Estimated by a model fitted to DFT

R-3c Zr3O(11-23) on Pnma TiSi(001) by estimated r²SCAN+rVV10 → work of separation (WoS) 3.46 J m⁻²